1. AlAs/In$_{0.6875}$Ga$_{0.3125}$P heterostructure on AlAs$_{0.6875}$Sb$_{0.3125}$(001): ML-HSE06 + spin-orbit coupling (remark: this method failed a lab check) conduction band discontinuity ΔE$_{c}$ (positive if higher in In$_{0.6875}$Ga$_{0.3125}$P) -0.22 eV